Estimated by a model fitted to DFT

4H-SiC (P63mc), scandium–copper defect pair (Sc_Si–Cu_i) | ML-HSE06 (remark: shallow levels aren't counted) | transition level ε(+1/0) measured from the VBM: 0.19 eV
cubic BAs (F-43m), Zr on B's site next to Zr on B's site | ML-HSE06 | pairing energy (positive means attraction) for Fermi level in the middle of the gap: -0.33 eV
monoclinic ZrO2 (P21/c), germanium–silicon defect pair (Ge_Zr–Si_Zr) | surrogate HSE06 | pairing energy (positive means attraction) for (Ge_Zr-Si_Zr)⁰ formed from Ge_Zr⁰ + Si_Zr⁰: 0.61 eV
β-Ga2O3, indium–lithium defect pair (In_Ga–Li_Ga) | ML-HSE06 (remark: shallow levels aren't counted) | transition level ε(-1/-2) measured from the VBM: 1.63 eV